Machine-learning estimates for possibly hypothetical materials (not first-principles results):

Calculations on migration of the actinium vacancy in NbAc3O7 (space group No. 63) (ion charge: 3, path: the easiest) with ML-HSE06 on a learned potential's paths yield a migration energy barrier of 1.7 eV. With ML-r2SCAN+rVV10, we obtain for Ni2Ce2I (space group No. 12) an enthalpy of formation of -0.7 eV/atom. With ML-r2SCAN, we obtain for an isolated Se impurity in titanium (space group No. 217) a heat of solution with respect to the pure elemental solute of -1.4 eV. With an ML model of a dielectric-dependent hybrid+SOC, we obtain for K0.5Na0.5Ta0.75Nb0.25O3/NaNbO3 on SrHf0.25Ti0.75O3(001) (remark: this method failed a lab check) a conduction band offset of NaNbO3 with respect to K0.5Na0.5Ta0.75Nb0.25O3 of -0.2 eV. With ML-r2SCAN, we obtain for HfAl2Li2S6 (space group No. 12) an estimated band gap Eg of 2.1 eV. With ML-r2SCAN, we obtain for Mo4ScNa5O16 (space group No. 88) a shear modulus of 24 GPa. Calculations on an AlAs(110)/Hf2Si(001) junction with ML-r2SCAN+rVV10 (remark: this method failed a lab check) yield a work of separation of 2.7 J m⁻². Calculations on iron replacing germanium (FeGe) in post-titanite CaGe2O5 (Δμ at the growth limit of lowest defect ΔHf) with ML-r2SCAN with HSE06 band edges (remark: further charges may be stable) yield a defect formation enthalpy with the Fermi energy at midgap of 0.9 eV. Calculations on Mo3FeO6 (space group No. 7) with ML-r2SCAN (remark: without LO-TO splitting) yield a highest Γ-point phonon frequency of 667 cm⁻¹. Calculations on Tl3AsO3 (space group No. 160) with ML-r2SCAN (remark: without LO-TO splitting) yield a highest Γ-point phonon frequency of 685 cm⁻¹. With an ML model of a learned potential, we obtain for GeSbTeSe glass (atomic ratio Ge:Sb:Te:Se = 32:12:20:36) a dens. of 5.0 g/cm^3. Calculations on Bi3Lu/amorphous HfO2, with 4.5 interfacial O atoms per nm² with ML-r2SCAN (remark: a learned potential made the glass; this method failed a lab check) yield a WF_eff of 4.2 eV.